Machine-learning estimates, not calculations

surrogate r2SCAN+rVV10 predicts that Ti3AlN (100) (Pm-3m) grown on Ba2CaWO6 (001) (I4/m) (remark: this method failed a lab check: work of separation) has a work of separation of 2.94 J m-2.
surrogate r2SCAN+rVV10 gives Immm Ti3B4(001) on F-43m DyNiSb(100) (remark: this method failed a lab check: work of separation) a work of separation of 2.67 J m-2.
surrogate r2SCAN+rVV10 predicts that Fe (110) (Im-3m) grown on InSe (0001) (P63/mmc) (remark: this method failed a lab check: work of separation) has a work of separation of 1.08 J m-2.
surrogate r2SCAN+rVV10 predicts that CdP2 (100) (Pna21) grown on GeF2 (100) (P212121) has a work of separation of 0.45 J m-2.
surrogate r2SCAN+rVV10 gives Co2MnSn (111) (Fm-3m) grown on CaCd2Sb2 (0001) (P-3m1) (remark: this method failed a lab check: work of separation) a work of separation of 2.09 J m-2.
surrogate r2SCAN+rVV10 predicts that TbHg (100) (Pm-3m) grown on ScS (100) (Fm-3m) has a work of separation of 1.95 J m-2.
surrogate r2SCAN+rVV10 predicts that BaSb2O6 (11-20) (P-31m) grown on ThSe2 (101) (Pnma) has a work of separation of 1.12 J m-2.
surrogate r2SCAN+rVV10 gives Fe2B (101) (I4/mcm) grown on BaTiO3 (110) (P4mm) (remark: this method failed a lab check: work of separation) a work of separation of 1.25 J m-2.
surrogate r2SCAN+rVV10 predicts that Mo2N (100) (I41/amd) grown on Ti2AlN (0001) (P63/mmc) has a work of separation of 4.75 J m-2.
surrogate r2SCAN+rVV10 predicts that YGa2 (0001) (P6/mmm) grown on HfB2 (0001) (P6/mmm) has a work of separation of 4.12 J m-2.
surrogate r2SCAN+rVV10 gives Cu (100) (Fm-3m) grown on Nd2O3 (0001) (P-3m1) (remark: this method failed a lab check: work of separation) a work of separation of 0.97 J m-2.
surrogate r2SCAN+rVV10 predicts that Y (0001) in contact with WO3 (010) (monoclinic tungsten trioxide structure) (remark: this method failed a lab check: a work of adhesion's change between two substrates) has a work of separation of 3.84 J m-2.
surrogate r2SCAN+rVV10 gives W (110) (Pm-3n) grown on P2O5 (100) (Pnma) (remark: this method failed a lab check: work of separation) a work of separation of 2.22 J m-2.
surrogate r2SCAN+rVV10 predicts that NiGe (101) (Pnma) grown on TiTe2 (0001) (P-3m1) has a work of separation of 1 J m-2.
surrogate r2SCAN+rVV10 gives BaO2 (001) (I4/mmm) grown on As2Te3 (001) (C2/m) a work of separation of 0.5 J m-2.
surrogate r2SCAN+rVV10 predicts that P63/mmc Be(0001) on P63/mmc Nb2AlC(0001) has a work of separation of 4.58 J m-2.
surrogate r2SCAN+rVV10 predicts that KAlF4 (001) (P4/mbm) grown on Ba3GeO (010) (Pnma) has a work of separation of 0.37 J m-2.
surrogate r2SCAN+rVV10 predicts that Sr2PdO3 (001) (Immm) grown on La2O3 (01-11) (P-3m1) has a work of separation of 0.99 J m-2.
surrogate r2SCAN+rVV10 predicts that FeP2 (010) (Pnnm) grown on Si2N2O (100) (Cmc21) has a work of separation of 2.35 J m-2.
surrogate r2SCAN+rVV10 predicts that TaO2 (100) (P42/mnm) grown on AlAsO4 (01-12) (P3121) (remark: this method failed a lab check: work of separation) has a work of separation of 1.84 J m-2.
surrogate r2SCAN+rVV10 predicts that Hf2Si (211) (I4/mcm) grown on TiGa3 (001) (I4/mmm) has a work of separation of 3.28 J m-2.
surrogate r2SCAN+rVV10 gives Fm-3m InTe(111) on C2/m TaTe2(20-1) a work of separation of 0.5 J m-2.
surrogate r2SCAN+rVV10 gives YZn (110) (Pm-3m) grown on VB (010) (Cmcm) a work of separation of 3.7 J m-2.
surrogate r2SCAN+rVV10 gives Fe2B (001) (I4/mcm) grown on B (01-12) (R-3m) (remark: this method failed a lab check: work of separation) a work of separation of 4.28 J m-2.
surrogate r2SCAN+rVV10 gives Ni (111) in contact with ReB2 (11−20) (rhenium diboride structure) (remark: this method has passed no lab check, and failed one on pairs that react) a work of separation of 4.77 J m-2.
surrogate r2SCAN+rVV10 gives P63/mmc BaAgSb(0001) on P3221 SiO2(10-10) a work of separation of 1.24 J m-2.
surrogate r2SCAN+rVV10 predicts that Fdd2 Y3Ge5(011) on Cmcm LaRh(010) has a work of separation of 2.19 J m-2.
surrogate r2SCAN+rVV10 gives Ag3Sn (001) (Pmmn) grown on MoB (001) (I41/amd) a work of separation of 2.17 J m-2.
surrogate r2SCAN+rVV10 predicts that TaMoN (001) (P4/nmm) grown on Ni3Si (110) (Pm-3m) has a work of separation of 2.75 J m-2.
surrogate r2SCAN+rVV10 gives CaSO4 (001) (Cmcm) grown on HfS2 (0001) (P-3m1) a work of separation of 0.23 J m-2.
surrogate r2SCAN+rVV10 gives Ta (110) (Im-3m) grown on BiO2 (100) (C2/c) (remark: this method failed a lab check: work of separation) a work of separation of 5.04 J m-2.
surrogate r2SCAN+rVV10 predicts that Pt (111) (Fm-3m) grown on CuSe2 (010) (Pnnm) has a work of separation of 2.01 J m-2.